Estimates, from a fitted model

Table. ML-estimated high-frequency dielectric constant.
Ca$_{2}$Cl$_{2}$O is 2.98
GeP$_{2}$S$_{6}$ is 5.2
PdBr$_{3.2}$Cl$_{0.8}$ is 6.3
Nd$_{0.6}$Pr$_{0.4}$GaO$_{3}$ is 4.21
NaP2O5 is 2.36
PtBr4 is 5.8
Ba$_{4}$Nb$_{2}$Cu$_{3}$O$_{12}$ is 5.1
CuMnO3 is 7.8
YMoO$_{3}$ is 5.1
magnesium germanium phosphide is 8.2
Cu7BiO12 is 15.8
orthorhombic YbEuO$_{3}$ (Pnma) is 4.28
KNa$_{8}$Ga$_{3}$P$_{6}$ is 6.3
antimony nitride is 10.3
CsTbSe2 (R-3m) is 5.1
LiCa$_{3}$PCl$_{4}$ is 3.77